Machine-learning estimates, not calculations

Cu$_{15}$Si$_{4}$(110)/Pt$_{3}$Ge(112)
functional: ML-r²SCAN+rVV10
work of separation: 3.29 J/m^2

LaB$_{6}$(111)/SrMg(111)
functional: ML-r²SCAN+rVV10
work of separation: 1.76 J/m^2

Hf(10$\bar{1}$1)/TbTe(100)
functional: ML-r²SCAN+rVV10
work of separation: 1.84 J/m^2

Pnma YF3(101) on I4/mcm AgAuF4(112)
functional: ML-r²SCAN+rVV10
work of separation: 0.65 J/m^2